Calculated results with some random noise added

Formula & Space group & System & Functional & Remark & Result \\
\hline
diamond cubic Si & Fd-3m & complex of an Au_Si substitution and an extra, interstitial Fe atom & approximate HSE06 & at or just beyond a band edge in HSE06 & E(-1/-2) − E_VBM 0.96 eV \\
baddeleyite-type HfO2 & - & Mg at a site normally held by Hf and an empty O lattice site on neighbouring sites & approximate HSE06 & at or just beyond a band edge in HSE06 & location of ε(-2/-3) above the valence band edge 6.1 eV \\